At the ML-DFT (r2SCAN) level, the Zr<sub>5</sub>Ge<sub>2</sub>As<sub>2</sub> (010) surface (space group No. 64) shows a work function of 4.08 eV.
According to ML-DFT (r2SCAN), the (120) surface of Sc2SnGaGe (space group Pmc21) has a work function of 4.07 eV.